Compound; Space group; Method; Remark; Predicted bandgap energy [eV]
trigonal gold actinium ruthenium hydride AuAcRuH6; P3m1, trigonal; ML-HSE06 hybrid DFT; -; 1.82
Ba2HoWO6; Fm-3m; ML-HSE06 hybrid DFT; 4f levels left out; 0.67
rhombohedral CEr2O10SiTm2; R-3, rhombohedral; ML-DD-r²SCANH with spin-orbit coupling; 4f levels left out; 7.96
YGe7Au2Se6; P-3m1; ML-HSE06 hybrid DFT; -; 0.00
monoclinic strontium iron bismuth oxide Sr2FeBi6O13; C2/m, monoclinic; ML-HSE06 hybrid DFT; -; 0.96
orthorhombic lanthanum scandium nitride LaScN2; Pna2_1, orthorhombic; ML-HSE06 hybrid DFT; -; 2.86
Sr4N2HBr; P63/mmc; ML-HSE06 hybrid DFT; -; 2.93
tetragonal Ge3In4O12; P4_122, tetragonal; an ML model of an optimally tuned hybrid with spin-orbit coupling; -; 3.82
triclinic H24S2Si22; P-1, triclinic; ML-HSE06 hybrid DFT; -; 2.93
orthorhombic ordered In0.5Ga0.5Sb; Ama2, orthorhombic; ML-HSE06 with spin-orbit coupling; -; 0.18
tetragonal strontium lanthanum silver oxide SrLaAg2O8; I-4, tetragonal; ML-HSE06 hybrid DFT; -; 0.00
NaCeS2; P63/mmc; ML-HSE06 hybrid DFT; -; 2.88
triclinic lithium indium oxide Li3InO3; P-1, triclinic; ML-HSE06 hybrid DFT; -; 4.38
RaTlBiPb6S9; P21/c; ML-DD-RSH-CAM with spin-orbit coupling; -; 1.00
hexagonal potassium tantalum selenide KTaSe3; P6_3/mmc, hexagonal; ML-HSE06 hybrid DFT; -; 0.00
tetragonal AlPSe4; I-4, tetragonal; an ML model of an optimally tuned hybrid with spin-orbit coupling; -; 2.97
AgTe3S4; C2/m; ML-HSE06 hybrid DFT; -; 0.00
CdPu(AsO4)2; C2/m; ML-HSE06 hybrid DFT; -; 3.18
monoclinic indium platinum telluride In2PtTe6; C2/m, monoclinic; ML-HSE06 hybrid DFT; -; 0.00
orthorhombic Bi2Br2LaO4W; C222, orthorhombic; ML-HSE06 hybrid DFT; -; 0.31
monoclinic Al6Mg15PPdSn; P2_1/c, monoclinic; ML-HSE06 hybrid DFT; -; 0.00
cubic Ca8O24Sb4Zr3; Pm-3m, cubic; ML-evGW0; -; 5.82
monoclinic MoNbO12Ta2Tc2; Pm, monoclinic; ML-HSE06 hybrid DFT; -; 1.23
SrAu2Ta2; P4/nmm; ML-HSE06 with spin-orbit coupling; -; 0.00
orthorhombic BiCGaO5; P2_12_12_1, orthorhombic; ML-HSE06 hybrid DFT; -; 5.17
monoclinic Ag2HgSSe3Sn; Cm, monoclinic; ML-HSE06 with spin-orbit coupling; -; 0.50
rhombohedral bismuth ruthenium oxide Bi3RuO6; R-3, rhombohedral; ML-HSE06 hybrid DFT; -; 1.57
monoclinic Ag2S3Si; Cc, monoclinic; ML-DD-RSH-CAM with spin-orbit coupling; -; 3.04
orthorhombic strontium tin phosphide SrSnP2; Cmce, orthorhombic; ML-HSE06+D3; -; 1.34
NaV5F12; C2/m; ML-HSE06 hybrid DFT; -; 0.28
AgCdBS3; Cc; ML-HSE06+D3; -; 2.72
monoclinic Ca6La3N3O7Zn; C2/m, monoclinic; ML-HSE06 hybrid DFT; -; 2.29